# Neural-network predictions for materials that may not exist (not calculations)

compound; space group; theory; result
Mg3MoN4; Pmn21; ML-r²SCAN; high-frequency relative permittivity 4.90
rhombohedral CaGe(AlO3)2; #148; ML-HSE; high-frequency relative permittivity 2.98
orthorhombic ordered K0.25Rb0.25Li0.5H2N; #62; ML-r2SCAN and r2SCAN+rVV10; high-frequency relative permittivity 2.57
tetragonal MgGa2SnAs4; #121; ML-r²SCAN; r2SCAN electronic dielectric constant 11.1
orthorhombic CsAg2VSeS3; #33; ML-r²SCAN; r2SCAN electronic dielectric constant 5.60
tetragonal Ba3MoSO5F10; #115; ML-HSE; high-frequency relative permittivity 2.32
AgBiOTe; P4/nmm; ML-HSE; high-frequency relative permittivity 12.9
triclinic RbAgNb4P2Te20; #1; ML-HSEsol; high-frequency relative permittivity 10.9
triclinic CaMnSi2O6; #2; ML-HSE06, on the structure from r2SCAN+U; high-frequency relative permittivity 2.92
monoclinic RbLuTi4Bi2P2O18; #14; ML-HSE; high-frequency relative permittivity 4.08
orthorhombic CaGa2Se4; #66; ML-r²SCAN; r2SCAN electronic dielectric constant 6.26
tetragonal Na2USiO6; #84; ML-r²SCAN; r2SCAN electronic dielectric constant 3.08
orthorhombic KSrCrO4; #62; ML-HSE; high-frequency relative permittivity 3.14
triclinic P16H14CoN6S4; #2; ML-HSE; high-frequency relative permittivity 4.25
orthorhombic Mg2TiPbC2O9; #58; ML-r2SCAN+U and HSE06; high-frequency relative permittivity 3.51
RbSc2BiTe3S2; P1; ML-r²SCAN; high-frequency relative permittivity 8.3